formula & space group & theory & mean sound speed [km/s] \\
\hline
monoclinic La₃Au₄In₂ & C2/m & ML-r2SCAN & 1.64 \\
tetragonal Zr₂CuAl & I4/mmm & ML-r2SCAN & 3.06 \\
orthorhombic MoFe₃B₄ & Pmmn & ML-r2SCAN & 5.36 \\
tetragonal Y₂MgCoNb & P4/mmm & ML-r2SCAN & 2.81 \\
Se6MoBa & I4/mmm & ML-r2SCAN & 1.84 \\
tetragonal Cr₄BSe₂ & I4/m & ML-r2SCAN & 3.34 \\
triclinic Sr₁₁PrAlSn₃Te₁₇ & P1 & ML-r2SCAN+rVV10 & 2.15 \\
Ba4SrInAs5 & P-6m2 & ML-r2SCAN & 2.27 \\
orthorhombic Sc₉Al₁₃Zn₁₂Ag₅ & Amm2 & ML-r2SCAN & 3.54 \\
hexagonal La₂Y₂Al & P6₃/m & ML-r2SCAN & 2.28 \\
trigonal LaHfRh₂Zn₂ & P3̄m1 & ML-r2SCAN & 1.88 \\
monoclinic HfTaN₃ & P2₁ & ML-r2SCAN & 3.68 \\